ML-r2SCAN meta-GGA predicts that SrLaGa intermetallic [P6_3/mmc, No. 194] has a light transmittance τ_v of a 10 nm layer of 22.4 %.
ML-r2SCAN meta-GGA predicts that RhZnGa intermetallic [Pmmm, No. 47] has a light transmittance τ_v of a 10 nm layer of 54.6 %.
ML-r2SCAN meta-GGA predicts that YMo2Ga2 intermetallic [I4/mmm, No. 139] has a light transmittance τ_v of a 10 nm layer of 15.3 %.
ML-r2SCAN+rVV10 gives Al2Hf5N3 (aluminum hafnium nitride) [R-3m, No. 166] a light transmittance τ_v of a 10 nm layer of 21.2 %.
ML-r2SCAN meta-GGA predicts that CuPd6Ga8 intermetallic [R-3, No. 148] has a light transmittance τ_v of a 10 nm layer of 23.5 %.
ML-r2SCAN meta-GGA gives Sc4CoPd3 intermetallic [P4/mmm, No. 123] a light transmittance τ_v of a 10 nm layer of 45.5 %.
ML-r2SCAN meta-GGA predicts that Sc2AlFe3Si2Os5Pt [P4/mbm, No. 127] has a light transmittance τ_v of a 10 nm layer of 20.1 %.
ML-r2SCAN meta-GGA predicts that Co5InBi2 [I4/mmm] has a light transmittance τ_v of a 10 nm layer of 23.5 %.